Estimated by a model fitted to DFT

## β-Ga2O3, Ge on Ga's site next to interstitial Fe
ML-HSE06 results
complex binding energy for total charge +3: -0.81 eV

## HfO2 in Pca21, complex of Mo replacing a Hf atom and Zr replacing a Hf atom
ML-predicted HSE06 results
binding energy (positive if they attract) (Mo_Hf(-4) + Zr_Hf(-1) → Mo_Hf–Zr_Hf(-5)): -0.12 eV

## silicon, complex of interstitial manganese and interstitial manganese
surrogate HSE06 results
energy lowering upon pairing, Mn_i(+1) + Mn_i(+1) → Mn_i–Mn_i(+2): 0.77 eV

## 2H-tungsten(IV) sulfide in #194, complex formed by a vanadium interstitial defect and Al at the W position
ML-predicted DFT-HSE06 results
binding energy (positive if they attract) (between neutral defects): 3.88 eV

## corundum (Al2O3), vacancy of Al next to interstitial Co
ML-predicted HSE06 results
binding energy evaluated at the conduction band's bottom: 0.28 eV

## zinc-blende GaAs, As on Ga's site next to Y on Ga's site
ML-predicted HSE06 results
binding energy (positive if they attract) (As_Ga(+1) + Y_Ga(0) → As_Ga–Y_Ga(+1)): 0.1 eV

## bixbyite In2O3, Fe_i-Li_i pair
ML-estimated HSE06 results
energy released by the reaction Fe_i(0) + Li_i(+1) → Fe_i–Li_i(+1): 0.15 eV

## hafnon (HfSiO4), Nb_Hf-Zn_Hf complex
ML-HSE06 results
binding energy of the neutral pair: 3.3 eV